Rough figures, taken from calculations and perturbed at random

wurtzite GaN in P63mc, No. 186, defect pair of magnesium at the gallium position and silicon at the gallium position by approximate HSE -> E_b (> 0 is attractive) for (Mg_Ga-Si_Ga)^{0} formed from Mg_Ga^{-} + Si_Ga^{+} 0.49 eV
4H-SiC, defect pair of aluminum at the silicon position and beryllium at the silicon position by approximate HSE -> E_b (> 0 is attractive) for E_F = E_v + E_g/2 -1.11 eV
monoclinic HfO2 in P21/c, N on O's site next to interstitial Li by approximate HSE -> E_b (> 0 is attractive) for neutral pair from neutral constituents 3.58 eV